Estimates, from a fitted model

For each compound: ML-estimated polycrystalline Young's modulus [GPa]; ML-estimated modulus of rigidity [GPa]; ML-estimated Debye temperature [kelvin]; ML-estimated incompressibility [GPa]
PdCu2Mn is 125, 46, 300, 125
Al7V4Ti6N3 is 261, 110, 590, 167
Ho2BiSbO7 is 181, 71, 390, 152
P-6m2 SrAl0.99Ru0.01Ge is 82, 34, 250, 49.3
YMn6Sn3.09Ge2.91 is 128, 51, 330, 74
NbAl0.792Ga0.198 is 234, 90, 450, 159
P6/mmm Hf0.76Zr0.24B2 is 541, 250, 740, 250
I4/mcm B2GaMo5 is 345, 130, 480, 263